Machine-learning estimates, not calculations

formula, method, remark, result
Cr (110) deposited on molybdenum disilicide-type WSi2 (101), ML-r²SCAN+rVV10, "this method has passed no lab check, and failed one on pairs that react", interface separation energy 4.1 J/m2
Fm-3m TiN(100) on F-43m InAs(110), ML-r²SCAN+rVV10, this method failed a lab check: work of separation, work of separation per unit area 0.8 J/m2
orthorhombic PtGe2 (101) on top of cubic InAs (110), ML-r²SCAN+rVV10, this method failed a lab check: work of separation, work of separation per unit area 1.2 J/m2
tetragonal Sn (110) on top of orthorhombic InS (100), ML-r²SCAN+rVV10, this method failed a lab check: work of separation, work of separation per unit area 0.5 J/m2